Estimated by a model fitted to DFT

P63/mmc TiSe(10-10) on Pnma BaCl2(100) / ML-estimated r2SCAN+rVV10 (remark: this method failed a lab check: work of separation) / work of separation W_sep: 0.6 J m⁻²